Estimated by a model fitted to DFT

HoTl(111) [Pm3̄m]/Ti₂GaN(0001) [P6₃/mmc] was studied in estimated r2SCAN+rVV10, where its interfacial work of separation equals 3.02 J/m2. Within estimated r2SCAN+rVV10, Pr(0001) [P6₃/mmc]/SnO₂(110) [P4₂/mnm] (remark: this method failed a lab check: work of separation) is found to have an interfacial work of separation of 3.3 J/m2. Pm-3m NbRh3(110) on P63/mmc MoTe2(0001) was studied in estimated r2SCAN+rVV10 (remark: this method failed a lab check: work of separation), where its interfacial work of separation equals 1.71 J/m2. Within estimated r2SCAN+rVV10, ZnSnP₂(100) [I4̄2d]/TlBiS₂(011̄2) [R3̄m] is found to have an interfacial work of separation of 0.84 J/m2.